The reference value for the ML-estimated highest Raman-active frequency of LiRb3(IrS3)2 is 374 wavenumbers.